A fitted model's guesses for materials that may not exist.

ML-r2SCAN+rVV10 run on CaGeBi2 (space group P4/mmm) finished: DOS at the Fermi level = 0.449 per eV per atom